Estimates, from a fitted model

# ML-estimated energy gap [eV]; ML-estimated formation enthalpy [eV/at.]; ML-estimated melting temperature [K]
COSCl1.8Br0.2 | 3.35, -0.47, 310
I2O7 | 3.11, -0.14, 460
Mn3PdO8N2 (C2/m, #12) | 2.36, -1.17, 1000
Sr2CuHg3IO5 | 2.14, -1.45, 1200
Ir3B50C8 | 2.53, -0.13, 2300
BaSiAg2S4 (I-42m, #121) | 2.39, -1.06, 1300
Sb2MoBa6O12 | 2.78, -2.61, 1500
Mn2.49Zn0.51O4 | 2.13, -2.02, 1700
O2Pd2S2Sr2Zn | 1.62, -1.66, 1400
TlSbO2 | 2.27, -1.19, 910
La2.95Y0.05LuSe6 | 1.29, -2.19, 1900
YbV2S4 | 0.53, -1.50, 1700
CuGa0.89In0.11Se2 | 1.59, -0.57, 1300
AgIn0.9Sm0.1Se2 | 1.36, -0.52, 1100
ZnKPS4 | 3.55, -0.90, 950
Ta2MgSr3O9 (P63/mmc, #194) | 4.49, -3.33, 2300
CuBiS0.36Se0.64Cl2 (Cmcm, #63) | 1.23, -0.70, 800
YKSe2 | 3.27, -2.02, 1700
LaVI5O15.99S0.01 | 3.32, -1.02, 840
Rh2InLiS6 | 1.25, -0.73, 1300
ScAsS4 | 2.20, -0.89, 1000
KGeAsSe5 | 1.81, -0.50, 730
Ag6K4Se5 | 1.35, -0.69, 1100
LiPPb0.94Ca0.06O4 | 4.58, -2.28, 1100